# Output of a DFT surrogate for known or invented materials

1. amorphous Ca39Si42P10B9: ML-r²SCAN (remark: a learned potential made the glass) mass density (ρ) 2.53 g/cc
2. amorphous As51Ta19Se26S4: ML-r2SCAN+rVV10 (remark: a learned potential made the glass) mass density (ρ) 6.20 g/cc
3. amorphous Si4Te89Se7: ML-r2SCAN+rVV10 (remark: a learned potential made the glass) mass density (ρ) 5.52 g/cc
4. amorphous (HfO2)0.734(Al2O3)0.209(La2O3)0.057: ML-r2SCAN+rVV10 (remark: a learned potential made the glass) mass density (ρ) 7.49 g/cc
5. amorphous Fe77B17Ta6: ML-r²SCAN (remark: a learned potential made the glass) mass density (ρ) 8.33 g/cc
6. amorphous (SiO2)0.702(La2O3)0.19(ZrO2)0.107: ML-r2SCAN+rVV10 (remark: a learned potential made the glass) mass density (ρ) 4.09 g/cc
7. amorphous (In2O3)0.342(GeO2)0.349(WO3)0.309: ML-r2SCAN+rVV10 (remark: a learned potential made the glass) mass density (ρ) 6.17 g/cc
8. amorphous (SnO2)0.67(TiO2)0.33: ML-r2SCAN+rVV10 (remark: a learned potential made the glass) mass density (ρ) 5.79 g/cc
9. amorphous Fe75B15P10: ML-r²SCAN (remark: a learned potential made the glass) mass density (ρ) 7.13 g/cc
10. amorphous Hf0.78W0.11Zn0.11O1.021N0.653: ML-r2SCAN+rVV10 (remark: a learned potential made the glass) mass density (ρ) 9.36 g/cc
11. amorphous (ZnO)0.7(TiO2)0.3: ML-r2SCAN+rVV10 (remark: a learned potential made the glass) mass density (ρ) 5.05 g/cc
12. amorphous (TeO2)0.86(CaO)0.14: ML-r2SCAN+rVV10 (remark: a learned potential made the glass) mass density (ρ) 5.30 g/cc
13. amorphous (SiO2)0.7(TiO2)0.16(MgO)0.14: ML-r2SCAN+rVV10 (remark: a learned potential made the glass) mass density (ρ) 2.55 g/cc
14. amorphous Ge51Te26Se23: ML-r2SCAN+rVV10 (remark: a learned potential made the glass) mass density (ρ) 5.20 g/cc
15. amorphous (SnO2)0.84(ZnO)0.16: ML-r2SCAN+rVV10 (remark: a learned potential made the glass) mass density (ρ) 6.48 g/cc
16. amorphous (SrO)0.64(MgO)0.24(GeO2)0.12: ML-r2SCAN+rVV10 (remark: a learned potential made the glass) mass density (ρ) 4.27 g/cc